Rough figures, taken from calculations and perturbed at random

According to approximate HSE06, Al substituting for Ga and Mn substituting for Ga on neighbouring sites in wurtzite GaN [P63mc] has a Fermi-level-dependent binding energy at the valence band's top of 0.13 eV.
According to approximate HSE06, Sn substituting for Hf adjacent to the N interstitial in monoclinic HfO2 (remark: N_i can rearrange into a lower defect) has a charge-conserving binding energy for Sn_Hf(0) + N_i(+2) → Sn_Hf–N_i(+2) of -0.09 eV.
According to approximate HSE06, the C_Al-C_Al complex in corundum (Al2O3) (remark: C_Al–C_Al(-4) may not be converged; the host may rearrange around C_Al(-3)) has a binding energy (attraction positive) for C_Al(-3) + C_Al(-1) → C_Al–C_Al(-4) of 4.51 eV.
According to approximate HSE06, Si on N's site next to Ti on Si's site in β-Si3N4 has a binding energy of the pair in charge state +3 of 3.49 eV.